Learned estimates of DFT results for materials that may not exist (not simulated directly):

| Crystal | Space group | Case | Functional | Remark | Result |
|---|---|---|---|---|---|
| Li2Zn2GaAlAs4 | P-1, triclinic | - | ML-r2SCAN | - | shear modulus of elasticity 39.0 GPa |
| SrZrO3/PbTi0.25Ge0.75O3 on LaGaO3(001) | - | - | an ML model of a dielectric-dependent hybrid + spin-orbit coupling | this method failed a lab check | barrier height for electrons going from SrZrO3 to PbTi0.25Ge0.75O3 -1.88 eV |
| K2Na2Cd2GeO6 | C2/c, monoclinic | - | ML-HSE06 | - | estimated E_gap 3.05 eV |
| BeCdSi2P4 | I-4, tetragonal | (100) surface plane | ML-r2SCAN | - | VBM depth below vacuum 5.29 eV |
| Ca2In13Sb | P4/mmm, tetragonal | - | ML-r2SCAN+rVV10 | - | bulk modulus K 44.0 GPa |
| a-HfZrON (30.4 at.% Hf, 8.1 at.% Zr, 30.8 at.% O and 30.8 at.% N) | - | - | ML-r2SCAN | a learned potential made the glass | zero-frequency dielectric constant 26.3 |
| Hf in Cu at 400 K | - | - | ML-r2SCAN | - | grain boundary segregation free energy -0.88 eV |
| ordered In0.4Al0.6As | Cmc2_1, orthorhombic | neutral V_As, As-rich | ML-r2SCAN | - | energy of formation 3.38 eV |
| amorphous Sc61Hf39 oxide | - | - | ML-r2SCAN+rVV10 | a learned potential made the glass | E_form -3.77 eV per atom |
| NaSnP | P2_1/c, monoclinic | Cr_Na, in the growth that favours it most | ML-r2SCAN with HSE06 band edges | further charges may be stable | E_form (E_F at midgap) 1.39 eV |
| CuAl/ZnO(0001) | - | - | ML-r2SCAN with HSE06 band edges | this method failed a lab check | n-type Schottky barrier -0.80 eV |
| C11b TaNi2(110) on a trigonal Ge2As2Te5(0001) substrate | - | - | ML-r2SCAN+rVV10 with HSE06 band edges | this method failed a lab check | n-type Schottky barrier 0.04 eV |